Estimates, from a fitted model

For each compound: ML-estimated band gap [electron volts]; ML-estimated mean atomic volume [Å³ per atom]
In₀.₈Bi₀.₂O (P-6m2) is 1.1 16.3
AuGaMoNa₃O₆ is 2.4 13.0
RbEr2PS7 is 2.9 24
Ga₀.₇B₀.₃N is 4.1 9.9
La0.01Ca0.99HI is 4.6 24
La₀.₉₆Nd₀.₀₄AsI₅O₁₆ is 4.2 15.7
Rb₃NaEu₃Cl₁₀ is 3.2 32
Y₂SeO₂ is 3.7 17.1
BaSiAg2S4 is 2.4 23
H₃PWO₇ (P2₁/m) is 4.2 11.7
Ag4.5Li0.5PS4Cl2 is 2.6 21
CrSe3 is 0.51 21
Sc₀.₀₂CoIn₁.₉₈S₄ is 1.5 21
RbAgS (Ama2) is 2.1 28
TlCdPS₄ is 2.8 25
Cs₂SnI₄Cl₂ is 1.7 40